cubic perovskite O3SiSr, P-for-Si substitution (P(Si)) by an ML model of the study of a defect (r2SCAN, against HSE06's band edges, with one trapped carrier's self-interaction removed) (remark: further charges may be stable) -> defect formation energy at mid-gap under the most favorable growth conditions 1.53 eV
F4Sn (Ccce) by ML-r²SCAN -> high-frequency dielectric constant ε∞ 2.43
BaSb on amorphous HfO2 by ML-r²SCAN (remark: a learned potential made the glass; this method failed a lab check) -> effective work function (EWF) 3.43 eV
Ba2CoO4 (Cmcm) by ML-HSE06 -> estimated bandgap energy 3.09 eV
C29H29NO8Te2 (P1) by ML-HSE06 -> estimated bandgap energy 3.43 eV
O16TiZr7 (P-1) by ML-r²SCAN -> E_f -3.68 eV/atom
Rh3Sb (P6_3/mmc) by ML-r2SCAN+rVV10 -> shear modulus of elasticity 76 GPa
Gd4Ge3NiO13(12-30) slab (P6_3) by ML-r²SCAN -> IP 5.71 eV
Os (0001)/spinel-type MgAl2O4 (001) interface by ML-r2SCAN+rVV10 with HSE06 band edges -> ΦBn 3.67 eV
Bi (0001) [R-3m] deposited on CaCN2 (01-12) [R-3m] by ML-r2SCAN+rVV10 with HSE06 band edges (remark: this method failed a lab check) -> ΦBn 3.20 eV
Al2As4SnZn(110) slab (Pmn2_1) by an ML model of the study of adsorption in HSE06+D4 (starting from r2SCAN's structures) -> E_ads(H) from HSE06+D4 0.38 eV
SSeSn (P6_3mc), neutral Se monovacancy (V(Se)), Se-rich by ML-r2SCAN+rVV10 -> ΔEf 1.91 eV
Cl16InNiTi3V3(110) slab (P2/c) by ML-r2SCAN+rVV10 -> surface energy γ 0.30 J/m2
ZnF2 (100) [P4_2/mnm]/La2O3 (0001) [P-3m1] stack by ML-r2SCAN+rVV10 with HSE06 band edges -> Ev(film) - Ev(substrate) -2.32 eV
junction between AgNbO3 and LaAl0.5Lu0.5O3, coherently strained to (001)-oriented AgNbO3 by an ML model of a dielectric-dependent hybrid with spin–orbit coupling (remark: this method failed a lab check) -> Ev(first layer) - Ev(second layer) 0.57 eV
La2AlInB4O12 (Amm2) by ML-evGW0 -> estimated bandgap energy 7.03 eV
C4Nb3V (P-6m2) by ML-r²SCAN -> bulk modulus 303 GPa
RhSbP (P21/c), (11-1) surface by ML-r²SCAN -> surface energy γ 1.24 J/m2
Zr3GeN (Cmcm), (130) surface by ML-r²SCAN -> E_vac − EF 3.77 eV
Li2TaNbO6 (R3), Bi on O's site by an ML model of the study of a defect (r2SCAN, against HSE06's band edges) (remark: further charges may be stable) -> defect formation energy at mid-gap under the most favorable growth conditions 1.85 eV
Zn2Pd2Si (Fdd2) by ML-r²SCAN -> E_f -0.40 eV/atom
RbTbS2 (10-14) [R-3m] with a CdSe (110) [F-43m] overlayer by ML-r2SCAN+rVV10 (remark: this method failed a lab check) -> ideal work of separation (W_sep) 0.50 J/m2
amorphous Ge–As–Sb–Te (20 at.% Ge, 10 at.% As, 8 at.% Sb and 62 at.% Te) by an ML model of a learned potential -> volumetric mass density 5.44 g/cc
O5Ta2 (C2/c), F-for-O substitution (F(O)) by ML-r2SCAN with HSE06 band edges (remark: further charges may be stable) -> ε(+/0) − Ev 4.33 eV
Gd5O6Tl2 (P-3m1) by ML-r²SCAN -> E_f -2.83 eV/atom
C4CuZr6 (Cmcm) by ML-r2SCAN, quasi-harmonic to first order -> mean linear thermal expansion coefficient at 300 K from r2SCAN 6.2 ×10⁻⁶ K⁻¹
amorphous Ge–Sb–Se (38 at.% Ge, 6 at.% Sb and 56 at.% Se) by ML-r2SCAN+rVV10 (remark: a learned potential made the glass) -> formation energy E_f -0.16 eV/atom
Bi2Nb2O12TaY (I4_1/a) by ML-r²SCAN -> high-frequency dielectric constant ε∞ 5.44
Os (0001)/Ti-terminated 211 MAX-type Ti2SnC (0001) interface by ML-r2SCAN+rVV10 (remark: this method failed a lab check) -> separation work 5.93 J/m2
NiO3Sn2 (Cmcm) by ML-HSE06+D3 -> estimated bandgap energy 1.28 eV
amorphous Si-Y-Al-O-N (cation ratio Si:Y:Al = 52:36:12, N/(N+O) = 0.31) by an ML model of a learned potential -> volumetric mass density 3.75 g/cc
AgMnS2 (P63/mmc) by ML-r²SCAN -> E_f -0.59 eV/atom